# Output of a DFT surrogate (not calculations)

When VO(HSbO₄)·2H₂O (space group P2₁/c, no. 14) is calculated with ML-r2SCAN+U+rVV10, the hole effective mass is 16.7 mₑ.
When Cu₆Si₃Te₄O₈ (space group Pmna, no. 53) is calculated with ML-r2SCAN, the hole effective mass is 1.45 mₑ.
When ZrKS₂F (space group P2₁/m, no. 11) is calculated with ML-r2SCAN, the hole effective mass is 0.97 mₑ.
When FrNa5LiScBr6Cl4 (space group P21) is calculated with ML-r2SCAN+rVV10, the hole effective mass is 5.1 mₑ.